Approximate values from a learned model for materials that may not exist (not simulated directly).

crystal  space group  case  theory  remark  result
largely disordered AuHf deposited on amorphous HfO₂, with 4.5 O/nm² at the interface  -  -  ML-DFT (r2SCAN)  a learned potential made the glass  W_sep (unrelaxed) 4.2 J/m²
AgHg₂BSe₄  I4̄2m  -  ML-r²SCAN+rVV10  -  bulk modulus B0 62 GPa
GaNiAs₈  P3̄1c  -  ML-DFT (r2SCAN)  -  elastic shear modulus 42 GPa
glassy Zr₀.₅₉Nb₀.₄₁O₂.₂₀₅  -  -  ML-r²SCAN+rVV10  a learned potential made the glass  formation energy E_f -3.3 eV per atom
glassy Lu₀.₆₇Ti₀.₁₉Si₀.₁₄O₁.₆₆₅  -  -  ML-r²SCAN+rVV10  a learned potential made the glass  mass density ρm 7.5 g/cc
Ti₂Au₉Sn  R3̄m  -  ML-DFT (r2SCAN)  -  bulk modulus B0 138 GPa
RuGa  P2₁3  point defect Si_Ga, at the allowed chemical potentials that minimize its formation energy  ML-r²SCAN with HSE06 band edges  further charges may be stable  ΔHf (EF = E_VBM + Eg/2) 0.3 eV
PbAuBSe₃  P6₃/m  -  ML-hybrid DFT (HSE06)  -  static k value 20
SrAsF₅  Pbcm  (001)-oriented surface  ML-DFT (r2SCAN)  -  surface energy γ 0.3 J/m²
AlMoO₃  P2₁/m  -  ML-DFT (r2SCAN)  -  elastic shear modulus 61 GPa
CaTiMn₂F₁₂  C2  -  ML-r²SCAN+U  -  effective mass (holes) 7 m0
Cu₉Ni₇Sn₈  F4̄3m  (110)-oriented surface  ML-RPBE  -  DFT (RPBE) adsorption energy for H* -0.3 eV